- La3Cu2S6 (I4/mmm): ML-r2SCAN meta-GGA permittivity at 633 nm (ε1) 8.2
- IrPt2Cr4 (#65): ML-r2SCAN meta-GGA permittivity at 633 nm (ε1) 2.6
- Mg3Pd2Sn3 (Cmcm): ML-r2SCAN meta-GGA permittivity at 633 nm (ε1) -3.9
- HfZrAl2Fe8 (Pmmn): ML-r2SCAN meta-GGA permittivity at 633 nm (ε1) -2.4
- Y4Ni3Ru2Au3 (#148): ML-r2SCAN meta-GGA permittivity at 633 nm (ε1) -4.7
- Sr9Ag4Ir3PtN3 (#63): ML-r2SCAN meta-GGA permittivity at 633 nm (ε1) -0.6
- La18ZrTaBi2Pd6O11 (I4/mmm): ML-r2SCAN meta-GGA permittivity at 633 nm (ε1) 3.1
- ZrFeRu6Rh5 (#5): ML-r2SCAN meta-GGA permittivity at 633 nm (ε1) -19.1
- Ba2Ca3Cu2 (#12): ML-r2SCAN meta-GGA permittivity at 633 nm (ε1) -8.4
- La35MgSn22Ir9 (Amm2): ML-r2SCAN meta-GGA permittivity at 633 nm (ε1) 4.0
- ThAs2 (Pnma): ML-r2SCAN meta-GGA permittivity at 633 nm (ε1) 17.8
- NiRu2Te6 (#162): ML-r²SCAN+rVV10 permittivity at 633 nm (ε1) 5.8
- Ba2Mg4NbVZn20 (#71): ML-r2SCAN meta-GGA permittivity at 633 nm (ε1) -9.9
- NiPdAl (#189): ML-r2SCAN meta-GGA permittivity at 633 nm (ε1) -3.5
- WTeS2 (#166): ML-r2SCAN meta-GGA permittivity at 633 nm (ε1) 2.5
- Sr2LaAs2I4 (#157): ML-r²SCAN+rVV10 permittivity at 633 nm (ε1) 4.9
- Ca2Rh2Eu15 (#166): ML-r2SCAN meta-GGA permittivity at 633 nm (ε1) -3.3
- Mg8Rh3PdAu4 (#166): ML-r2SCAN meta-GGA permittivity at 633 nm (ε1) -10.0
- Ca3Mg4Pd4 (Immm): ML-r2SCAN meta-GGA permittivity at 633 nm (ε1) -11.9
- SnMgSb (#189): ML-r2SCAN meta-GGA permittivity at 633 nm (ε1) 8.5
- Hf4SbS5 (#12): ML-r²SCAN+rVV10 permittivity at 633 nm (ε1) 5.6
- TiNiSn4 (#140): ML-r2SCAN meta-GGA permittivity at 633 nm (ε1) -1.1
- Y3Mn2In4 (#174): ML-r2SCAN meta-GGA permittivity at 633 nm (ε1) 0.2
- Pd3Pt (Pmmn): ML-r2SCAN meta-GGA permittivity at 633 nm (ε1) -18.1